Estimates from a network trained on simulations for real and hypothetical materials (not simulated directly):

Compound; Symmetry; System; Functional; Result
Sc2OSe2; P2_1/c; 300 K; ML-DFT-r2SCAN; median phonon scattering time for heat-carrying modes 9.3 ps
C28H24O6; P-1; -; ML-r²SCAN+rVV10 shifted to the HSE06 gap; RI at 589 nm 1.89
Sn2GeO4; P21/c; -; ML-DFT-r2SCAN; pressure coefficient of the band gap dE_g/dP -129 meV/GPa
Ti2Nb8Rh; C2/m; -; ML-DFT-r2SCAN; spectral width of the hyperbolic regime 0.000 eV
CuSr3Pd; Pmn21; -; ML-r²SCAN+rVV10; transport spin polarization -6 %
Ca2GaGeP; P2_1/m; 300 K; ML-DFT-r2SCAN; κ_L along c 1.50 W m⁻¹ K⁻¹
BaCa2Au; Cmcm; -; ML-r²SCAN+rVV10; interband imaginary permittivity ε″ at 1.5 eV 15.3
Sc2Ni3As4 (scandium nickel arsenide); P-4m2; -; ML-DFT-r2SCAN; transverse acoustic velocity 2.65 km/s
InNb3(PO4)6; R3; -; ML-r²SCAN shifted to the HSE06 gap; Abbe number 26.7
tetragonal TiSb2(101) on cubic FeNi3(100); -; -; ML-r²SCAN+rVV10; contact potential difference Φ(TiSb2) − Φ(FeNi3) -0.48 eV
Ba17Co3O20 (barium cobalt oxide); I4/m; -; ML-DFT-HSE06; spontaneous magnetization 0.029 T
Zr2PtSi (zirconium platinum silicide); P4/mmm; -; ML-DFT-r2SCAN; L* 77.7
CdCaIn4O8; R3m; -; ML-DFT-r2SCAN; r2SCAN-calculated gap in the absence of spin-orbit effects 1.37 eV
LaZrAs; P4/nmm; -; ML-DFT-r2SCAN; small-sphere absorption in water over the 400–700 nm range 15.9 μm²/μm³
Cs4Li3BiAs2 (cesium lithium bismuth arsenide); Pna2_1; -; ML-r²SCAN+rVV10; effective mass of holes in the c direction 4.7 mₑ
Nb6Cu4MoAs2S6; I4/mmm; -; ML-DFT-PBEsol; electronic DOS g(E_F) 0.410 per eV per atom
Cs2NaLi2TlO4; Pnnm; -; ML-r²SCAN + spin-orbit coupling; spin-splitting energy ΔE (CB) 0.0 meV
zinc hexafluoroarsenate (Zn(AsF6)2); P-1; -; ML-r²SCAN+rVV10; stiffness coefficient c44 20.4 GPa
Cs2CrH2F8; P2_1/c; -; ML-r²SCAN+U; energy separation to the next valence band of the same spin 0.005 eV
Ga4GeO4; Cmc21; at 300 K; ML-DFT-r2SCAN; heat-capacity-weighted mean anharmonic linewidth relative to frequency (%) 1.46
Np4LaS10 (neptunium lanthanum sulfide); I4/m; -; ML-DFT-r2SCAN; E(next same-spin CB) − E(lowest CB) 0.02 eV
BaSn(PO4)2; P-3; -; ML-r²SCAN shifted to the HSE06 gap; limiting efficiency of a 0.5-micrometre-thick solar cell based on the direct absorption spectrum 0.0 %
SbPoI; P3m1; -; ML-DFT-r2SCAN; r2SCAN-calculated gap in the absence of spin-orbit effects 0.53 eV
MnGaO4 (manganese gallium oxide); I4_1md; -; ML-DFT-r2SCAN; specific heat c_v at 298 K 0.584 J g⁻¹ K⁻¹